Estimates for ideal, clean interfaces

| Formula | Functional | Remark | W_sep [J/m^2] |
|---|---|---|---|
| Im-3m Ta(110) on Pm-3m LaZn(100) | ML-predicted r2SCAN+rVV10 | - | 3.31 |
| GeSb₂Te₄(0001) with a Pd₃Sn(111) overlayer | ML-predicted r2SCAN+rVV10 | this method failed a lab check: work of separation | 1.03 |
| YCuO₂(112̄0) with a BaZrN₂(001) overlayer | ML-predicted r2SCAN+rVV10 | - | 1.38 |
| Tb(0001) with an AlB₂(101̄2) overlayer | ML-predicted r2SCAN+rVV10 | - | 3.72 |
| BaNb₄O₆(001) with a monoclinic MoO₂(010) overlayer | ML-predicted r2SCAN+rVV10 | - | 1.49 |
| Ti(0001) with a NiSb₂(010) overlayer | ML-predicted r2SCAN+rVV10 | - | 3.12 |
| hexagonal NbN(101̄0) with an IrGe(001) overlayer | ML-predicted r2SCAN+rVV10 | - | 1.86 |
| Ba₂In₂O₅(100) with a CuSe₂(101) overlayer | ML-predicted r2SCAN+rVV10 | this method failed a lab check: work of separation | 1.26 |
| Cu₂ZnSnS₄(001) with a V₃Ge(100) overlayer | ML-predicted r2SCAN+rVV10 | this method failed a lab check: work of separation | 3.02 |
| AgInTe₂(001) with a SnO₂(110) overlayer | ML-predicted r2SCAN+rVV10 | - | 1.14 |
| Pnma LaYO3(001) on Fm-3m PbSe(110) | ML-predicted r2SCAN+rVV10 | - | 1.11 |
| YIr₂(110) with an Ag(110) overlayer | ML-predicted r2SCAN+rVV10 | - | 2.8 |
| P63/mmc Hf(0001) on P-3m1 Ag2F(10-10) | ML-predicted r2SCAN+rVV10 | - | 4.17 |
| ZrTe(101̄1) with an AlB2-type YSi₂(101̄0) overlayer | ML-predicted r2SCAN+rVV10 | - | 1.99 |
| ScN(100) with a TiTe₂(0001) overlayer | ML-predicted r2SCAN+rVV10 | this method failed a lab check: work of separation | 0.65 |
| Fm-3m Ir(111) on Immm Sr2PdO3(001) | ML-predicted r2SCAN+rVV10 | this method failed a lab check: work of separation | 1.05 |
| P63/mmc TiSe(10-10) on Fm-3m Rb2O(100) | ML-predicted r2SCAN+rVV10 | this method failed a lab check: work of separation | 0.31 |
| P4/nmm NdSF(001) on P41212 SiO2(001) | ML-predicted r2SCAN+rVV10 | - | 1.29 |
| Mg₂Sn(111) with a Co₂B(101) overlayer | ML-predicted r2SCAN+rVV10 | this method failed a lab check: work of separation | 1.75 |
| Pm-3m TiRe(100) on Fm-3m Th(111) | ML-predicted r2SCAN+rVV10 | - | 4.57 |
| SrCuAs(101̄0) with a K(100) overlayer | ML-predicted r2SCAN+rVV10 | this method failed a lab check: work of separation | 0.52 |
| Y₆WO₁₂(011̄2) with an AlGaN₂(010) [wurtzite (10-10)] overlayer | ML-predicted r2SCAN+rVV10 | - | 1.62 |
| F-43m GaP(110) on F-43m Li2AgSb(110) | ML-predicted r2SCAN+rVV10 | - | 0.84 |
| Mo₃Ga(100) with a NbIr(101) overlayer | ML-predicted r2SCAN+rVV10 | - | 4.94 |
| Zr₃Te(100) with an YGe₃(010) overlayer | ML-predicted r2SCAN+rVV10 | - | 3.05 |
| SeO₂(100) with a Ni₃Ge(111) overlayer | ML-predicted r2SCAN+rVV10 | this method failed a lab check: work of separation | 0.67 |
| P63/mmc Co(0001) on Cmce Ga(111) | ML-predicted r2SCAN+rVV10 | - | 3.16 |
| film of Pb(111) on MoO₂(010) (tugarinovite type) | ML-predicted r2SCAN+rVV10 | this method has passed no lab check, and failed one on pairs that react | 0.51 |
| CuAlSe₂(103) with a PtSn(101̄0) overlayer | ML-predicted r2SCAN+rVV10 | this method failed a lab check: work of separation | 0.89 |
| I4/mmm Pt2Si(101) on Pnma Co2Si(001) | ML-predicted r2SCAN+rVV10 | - | 3.48 |
| Fm-3m Pb(100) on R-3m MoB2(10-14) | ML-predicted r2SCAN+rVV10 | - | 1.67 |
| film of Ba(110) on ZrO₂(001) (tetragonal zirconia structure) | ML-predicted r2SCAN+rVV10 | this method failed a lab check: a work of adhesion's change between two substrates | 1.28 |